# Properties predicted by machine learning for real and hypothetical materials (not calculations)

| Crystal | Symmetry | System | Functional | Workfunction [eV] |
|---|---|---|---|---|
| orthorhombic Y3Ti3Al(131) surface | Cmcm | - | ML-r2SCAN meta-GGA | 3.39 |
| Mn2LiN3 | C2/c | (100) surface | ML-r2SCAN meta-GGA | 4.16 |
| tetragonal Ti4Pd(100) surface | I4/mmm | - | ML-r2SCAN meta-GGA | 3.54 |
| ScMnNi2 | P4/mmm | (101) surface | ML-r2SCAN meta-GGA | 3.77 |